Neural-network predictions:

With ML-r²SCAN+U, we obtain for neutral V_O in Be₃MnO₄ (space group I4/mmm, No. 139) (O-rich chemical potentials) an E_form of 6.3 eV.
With ML-r²SCAN+rVV10 with HSE06 band edges, we obtain for I-4 ZnGa2Te4(100) on R-3m RbHoO2(10-14), fit 2 (remark: 4f levels left out) a hole barrier from ZnGa₂Te₄ into RbHoO₂ of -0.1 eV.
With ML-r²SCAN+rVV10, we obtain for amorphous Hf51Si49 oxynitride with 12% N (remark: a learned potential made the glass) an E-modulus of 113 GPa.
With ML-PBEsol, we obtain for the (110) face of BiTl₃O₆ (space group Ia3̄, No. 206) an ionization energy of 5.5 eV.